A fitted model's guesses for known or invented materials (not first-principles results):

With ML-r2SCAN meta-GGA, we obtain for a (0 1 0)-oriented orthorhombic Au7BaGe2 surface (space group Cmmm, no. 65) a work function Φ of 4.23 eV. Calculations on orthorhombic PdHf3 (space group Cmcm, no. 63) with ML-r2SCAN meta-GGA yield a formation energy per atom of -0.31 eV/atom. With ML-r2SCAN+rVV10, we obtain for a dilute S impurity in hexagonal beryllium (space group P6_3/mmc, no. 194) a ΔH_sol (elemental solute reference) of 1.74 eV. With ML-r2SCAN meta-GGA, we obtain for Yb2ScTaSi3 (space group Pmmm) a bulk elastic modulus of 89 GPa. With ML-r2SCAN+rVV10, we obtain for P-3m1 Sb2Te(0001) on P63/mmc Mo2GaC(0001) (remark: this method failed a lab check) an ideal work of separation of 2.40 J m⁻². With ML-HSE06 + SOC, we obtain for Si0.09375Ge0.90625/Zn0.75Cd0.25S0.8125Te0.1875 on Ge(110) (remark: this method failed a lab check) a ΔEv (Si0.09375Ge0.90625 relative to Zn0.75Cd0.25S0.8125Te0.1875) of 1.47 eV. With ML-r2SCAN meta-GGA, we obtain for a (0 1 0)-oriented orthorhombic GaNa3SiO5 surface (space group Pna2_1, no. 33) a VBM depth below vacuum of 4.49 eV. Calculations on amorphous Ga29As9Se62 with ML-r2SCAN with HSE06's shift (remark: a learned potential made the glass; this method failed a lab check) yield an estimated Tauc-plot optical bandgap of 1.64 eV. Calculations on a (0001)-oriented hexagonal Pd5Sr surface (space group P6/mmm, no. 191) with ML-r2SCAN meta-GGA yield a work function Φ of 4.08 eV. With an ML model of the study of adsorption in HSE06 (starting from r2SCAN's structures), we obtain for a (1 0 0)-oriented tetragonal FeAgSe2 surface (space group I-42d, no. 122) a HSE06 adsorption energy of CO of -0.19 eV. With ML-r2SCAN+rVV10, we obtain for a (2 1 0)-oriented tetragonal Be5Te4Se surface (space group I-4, no. 82) a VBM depth below vacuum of 5.73 eV. Calculations on a neutral missing Se atom (v_Se) in monoclinic SbAs3Se6 (space group Cm, no. 8) (Se-rich conditions) with ML-r2SCAN+rVV10 yield a defect formation energy of 1.17 eV. With an ML model of a learned potential, we obtain for amorphous Si51Y30La19 oxynitride with 40% N a mass density ρm of 4.43 g/cc. Calculations on a substitutional C impurity at the O site (C_O) in tetragonal Au2BaO4 (space group I4_1/a, no. 88) with ML-r2SCAN with HSE06 band edges (remark: further charges may be stable) yield a (+/0) thermodynamic transition level above the valence band edge of 1.11 eV. Calculations on Ru(0001)/LaAlO3(11−20) with ML-r2SCAN+rVV10 with HSE06 band edges yield an electron injection barrier of 1.77 eV. Calculations on In0.125Ga0.875As/In0.125Al0.5Ga0.375As on GaAs(001) with ML-HSE06 + SOC (remark: this method failed a lab check) yield a ΔEc (In0.125Al0.5Ga0.375As relative to In0.125Ga0.875As) of 0.46 eV. Calculations on Ge2C5NH4SBr (space group P-1) with ML-r2SCAN meta-GGA yield a hole effective mass of 2.78 m0. With ML-r2SCAN with HSE06's shift, we obtain for Si-Nb-Zn-O-N glass (cation ratio Si:Nb:Zn = 76:20:4, N/(N+O) = 0.62) (remark: a learned potential made the glass; this method failed a lab check) an estimated Tauc-plot optical bandgap of 3.32 eV. Calculations on trigonal La3C2 (space group P-3m1, no. 164) with ML-r2SCAN meta-GGA yield an unscreened plasma frequency ωp from the r²SCAN functional of 2.45 eV. Calculations on ZrBiOx glass (Zr:Bi = 56:44) with ML-r2SCAN with HSE06's shift (remark: a learned potential made the glass; this method failed a lab check) yield an estimated Tauc-plot optical bandgap of 3.67 eV. With ML-r2SCAN+rVV10 with HSE06 band edges, we obtain for the cubic PbTe(100)/hexagonal LaBr3(10-10) heterojunction a ΔEv (PbTe relative to LaBr3) of 2.90 eV. Calculations on orthorhombic Lu2Sr3P4 (space group Pnnm, no. 58) with ML-r2SCAN+rVV10 yield a hole effective mass of 0.61 m0. With ML-r2SCAN with HSE06's shift, we obtain for Ga–As–Te glass (11 at.% Ga, 40 at.% As and 49 at.% Te) (remark: a learned potential made the glass; this method failed a lab check) an estimated Tauc-plot optical bandgap of 0.74 eV. Calculations on B–N glass (36 at.% B and 64 at.% N) with ML-r2SCAN meta-GGA (remark: a learned potential made the glass; the modulus is about 15% above a fully relaxed glass's) yield a Young's modulus of elasticity of 152 GPa.